These calculated values have been blurred a little, so none is exact.

Turning to the arsenic–copper complex (AsGa–CuGa) in GaAs, the approximate HSE06 hybrid DFT transition level above valence band (0/-1) amounts to about 0.34 eV.
Result for the carbon–phosphorus complex (CSi–PSi) in Si, approximate HSE06 hybrid DFT level, binding energy (positive if they attract) (C_Si(0) + P_Si(+1) → C_Si–P_Si(+1)): -0.2 eV.
The approximate r2SCAN meta-GGA result for the segregation energy at the deepest site of the Ir impurity in Cu at T = 750 K is -0.3 eV.
Checked the approximate r2SCAN meta-GGA segregation energy (from the interior of Si) for Pb in place of Ge or Si at the interface of Si0.5Ge0.5 on Si(001) (1.69×10¹⁴ per cm²) (remark: the alloy is an ordered stand-in) and got about -0.04 eV.
Property: activation energy of diffusion; system: Ge migration by the vacancy mechanism in Mo (Im-3m, bcc, on Mo's site, paired with a vacancy of Mo); approximate r2SCAN meta-GGA value: 4.71 eV.
In this work, the electron barrier from the lower sheet into the upper for an YOBr/CF van der Waals heterostructure at the approximate r2SCAN+rVV10 with HSE06 band edges level is 1.86 eV.
If you need the vacancy formation energy for diffusion of gold-site zinc via gold vacancies in Au, approximate r2SCAN meta-GGA gives about 0.05 eV.
The binding energy (positive if they attract) (between neutral defects) for the magnesium–vacancy complex (MgAl–VN) in AlN, according to approximate HSE06 hybrid DFT, is about 5.30 eV.
The approximate r2SCAN meta-GGA prediction for the migration barrier (along [1 1 0]) of diffusion of interstitial fluorine in SnO2 (P42/mnm, rutile, +1 charge state) is 1.74 eV.
The short answer is that the approximate r2SCAN+rVV10 work of separation for F-43m BP(110) on F-43m CdTe(110) is about 0.7 J/m².
Property: shift of the electron barrier; system: silicon contacted by amorphous Ti0.33Si0.67 (sample 1) with P in place of Si at site 1 of plane 4 (4 neighboring Si atoms); approximate r2SCAN (VASP, unrelaxed) value: about -0.70 eV.
This section concerns Br (interstitial) at the boundary between the Si0.75Ge0.25 layer and the underlying Si(001) (1.69×10¹⁴ cm⁻²) (remark: the alloy is an ordered stand-in), whose partition energy (inside Si0.75Ge0.25 less inside Si) in approximate r2SCAN meta-GGA is about -0.3 eV.
For the binding energy (positive if they attract) (Fermi level at the conduction band's bottom) for the fluorine–titanium complex (FO–TiHf) in HfSiO4 (I41/amd) (remark: some electrons of F_O–Ti_Hf(-4) may be the host's own; the host may rearrange around F_O(-1)), the approximate HSE06 hybrid DFT value is about -0.9 eV.
The approximate HSE06 hybrid DFT number for the transition level below conduction band (+2/+1) of the manganese–vacancy complex (MnGa–VGa) in GaN is about 2.74 eV.
Density functional theory with approximate HSE06 hybrid DFT puts the metastable transition level below conduction band (+6/+5) for the carbon–fluorine complex (CO–FO) in HfZrO4 (Pc, ordered alloy phase) (remark: the host may rearrange around C_O–F_O(+5)) at 3.94 eV.
For the carbon–calcium complex (CO–CaHf) in monoclinic HfO2, the approximate PBE0 transition level above valence band (-3/-4) is 4.68 eV.
